Estimates from a network trained on simulations for possibly hypothetical materials (not simulated directly):

ML-r2SCAN meta-GGA gives rhombohedral B8 Cr3 V1 (R-3m, #166) an interband ε2 (5 eV) of 10.0. ML-r2SCAN meta-GGA gives rhombohedral Ca1 La2 Ni9 (R3m, #160) an interband ε2 (5 eV) of 7.77. ML-r2SCAN meta-GGA gives rhombohedral As2 Pd1 Te2 (R-3m, #166) an interband ε2 (5 eV) of 3.96. ML-r2SCAN meta-GGA gives hexagonal Ca3 Co9 Ga2 (P6mm, #183) an interband ε2 (5 eV) of 5.35. ML-r2SCAN meta-GGA gives ZrTeNiSn (P63/mcm) an interband ε2 (5 eV) of 10.3. ML-r2SCAN meta-GGA predicts that orthorhombic Hf1 Nb1 Ti1 (Imma, #74) has an interband ε2 (5 eV) of 9.3. ML-r2SCAN meta-GGA predicts that MoPt6In (P4/mmm) has an interband ε2 (5 eV) of 6.97. ML-r2SCAN meta-GGA gives rhombohedral Ag1 Ni4 Sr1 (R-3, #148) an interband ε2 (5 eV) of 4.88.